| Formula | Symmetry | Theory | Energy of formation [eV per atom] |
|---|---|---|---|
| La3Tl | P6_3/mmc | ML-r2SCAN meta-GGA | -0.32 |